A fitted model's guesses for real and hypothetical materials (not first-principles results)

ML-r2SCAN+rVV10 run on Ag1 S8 V4 (space group F-43m) finished: shear modulus = 26.5 GPa
ML-r²SCAN run on Al2 Ir10 Te10 V3 (space group P4212) finished: shear modulus = 53 GPa
ML-r²SCAN run on Mn2 Ni4 Rh1 Zn1 (space group P-3) finished: shear modulus = 77 GPa
ML-r2SCAN+rVV10 run on I5 La4 Mg1 (space group C2/m) finished: shear modulus = 13.7 GPa
ML-r²SCAN run on Ce3 La4 N8 Y1 (space group R-3m) finished: shear modulus = 76 GPa
ML-r²SCAN run on Ru1 Tm6 Zn5 (space group Cmmm) finished: shear modulus = 43.9 GPa
ML-r²SCAN run on Be2 C1 Co4 Ni1 Sc3 W3 (space group Fd-3m) finished: shear modulus = 97 GPa
ML-r2SCAN+rVV10 run on Bi2 Cs2 In1 Zn1 (space group Ibam) finished: shear modulus = 8.2 GPa
ML-r²SCAN run on Al3 Er1 Ni2 (space group P6/mmm) finished: shear modulus = 83 GPa
ML-r²SCAN run on Ag12 Ba2 Ga1 Ge6 Ni3 (space group Pm) finished: shear modulus = 26.8 GPa
ML-r²SCAN run on Cr5 O8 Tl1 (space group P21) finished: shear modulus = 81 GPa
ML-r²SCAN run on Ba8RuNb15O48 (space group P312) finished: shear modulus = 37.6 GPa